Machine-learning estimates, not calculations

{"formula": "zinc-blende InP", "sg": "F-43m", "case": "F on P's site next to N on P's site", "xc": "ML-estimated HSE06 hybrid DFT", "remark": "shallow levels aren't counted", "E(+/0) - E_VBM [eV]": 0.94}
{"formula": "bixbyite In2O3", "sg": "Ia-3", "case": "S on O's site next to interstitial O", "xc": "ML-HSE06 hybrid DFT", "remark": "shallow levels aren't counted", "E(5+/2+) - E_VBM [eV]": 0.91}
{"formula": "wurtzite GaN", "case": "As–F defect pair (As(Ga)–Fᵢ)", "xc": "surrogate HSE06 hybrid DFT", "remark": "shallow levels aren't counted", "E(+/-) - E_VBM [eV]": 2.81}
{"formula": "4H-SiC", "case": "Be–P defect pair (Be(C)–P(C))", "xc": "ML-estimated HSE06 hybrid DFT", "remark": "shallow levels aren't counted", "acceptor ionization energy (0/-) [eV]": 1.22}
{"formula": "rhombohedral LaAlO₃", "sg": "R-3c", "case": "Ca–Ta defect pair (Ca(La)–Ta(La))", "xc": "surrogate HSE06 hybrid DFT", "remark": "shallow levels aren't counted", "acceptor ionization energy (0/-) [eV]": 4.65}
{"formula": "zincblende GaP", "sg": "F-43m", "case": "C–F defect pair (C(P)–F(P))", "xc": "ML-HSE06 hybrid DFT", "remark": "shallow levels aren't counted", "E(+/0) - E_VBM [eV]": 1.26}
{"formula": "alpha-quartz SiO2", "sg": "P3221", "case": "Ga on O's site next to Ga on Si's site", "xc": "ML-HSE06 hybrid DFT", "remark": "shallow levels aren't counted", "E(+/0) - E_VBM [eV]": 3.15}
{"formula": "ordered Hf₀.₅Zr₀.₅O₂", "sg": "Pc", "case": "La–vacancy defect pair (La(Hf)–Va(Zr)), ordered alloy", "xc": "estimated HSE06 hybrid DFT", "remark": "shallow levels aren't counted", "E(-/2-) - E_VBM [eV]": 1.87}
{"formula": "monoclinic HfO2", "sg": "P21/c", "case": "N on O's site next to Sc on Hf's site", "xc": "estimated HSE06 hybrid DFT", "remark": "shallow levels aren't counted", "E(+/2-) - E_VBM [eV]": 2.12}
{"formula": "ZrSiO4", "sg": "I41/amd", "case": "Ga on Si's site next to Te on O's site", "xc": "ML-HSE06 hybrid DFT", "remark": "shallow levels aren't counted", "E(3+/2+) - E_VBM [eV]": 1.22}
{"formula": "HfSiO4", "sg": "I41/amd", "case": "C on Si's site next to Cd on Hf's site", "xc": "surrogate HSE06 hybrid DFT", "remark": "shallow levels aren't counted", "E(2+/+) - E_VBM [eV]": 0.17}
{"formula": "cuprite (Cu₂O)", "case": "vacancy–N defect pair (Va(Cu)–Nᵢ)", "xc": "ML-predicted HSE06 hybrid DFT", "remark": "shallow levels aren't counted", "E(+/0) - E_VBM [eV]": 0.76}